Predictions of a model fitted to DFT for materials that may not exist

With an ML model of the study of adsorption in HSE06+D4 (starting from r2SCAN's structures), we obtain for the (0001) Gd3Tl3Zn6Se8S4 surface (space group P-6c2) a CO adsorption energy (HSE06+D4) of -0.29 eV. With an ML model of a dielectric-dependent hybrid + spin-orbit coupling, we obtain for Na0.5Ag0.5SbO3/Sr0.5Ca0.5Zr0.5Hf0.5O3 on NdScO3(001) (remark: this method failed a lab check) a valence band offset ΔE_v (positive if lower in the second layer) of 1.03 eV. With ML-HSE06 + spin-orbit coupling, we obtain for Si0.375Ge0.625/Hg0.25Zn0.75S0.5Se0.5 on Si(110) (remark: this method failed a lab check) a valence band offset ΔE_v (positive if lower in the second layer) of 1.11 eV. Calculations on ZrMn2Pd7 (space group C2) with ML-r²SCAN yield a bulk modulus B of 160 GPa. Calculations on the (100) surface of WFe3Pt12 (space group P4/mmm) with ML-r²SCAN yield a vacuum work function of 4.99 eV. With ML-HSE, we obtain for a-Si0.9Sc0.1O1.95 (remark: a learned potential made the glass) a predicted bandgap with tail states of 6.09 eV. Calculations on YCrO3 (space group P-3m1) with ML-r2SCAN+rVV10, without spin-orbit coupling, averaged at 300 K, over all directions yield an avg. m_h* of 3.6 m_e. Calculations on Mg2Si2As3P (space group I-42d) (T = 300 K) with ML-r²SCAN yield a monoisotopic lattice thermal conductivity of 18.3 W/(m·K). Calculations on a single antimony impurity atom in Hf (space group P6/mmm) with ML-r²SCAN yield a ΔH_sol (elemental solute reference) of -0.82 eV. With ML-HSE, we obtain for Sn2SSe3 (space group P3m1) a predicted bandgap energy of 1.14 eV. With ML-r2SCAN+U, we obtain for ZnSnF4 (space group P-1) a formation energy of -2.50 eV/atom. With ML-r2SCAN+rVV10, we obtain for a-Si0.49Ba0.37B0.14O1.56 (remark: a learned potential made the glass) a per-atom formation energy of -3.08 eV/atom.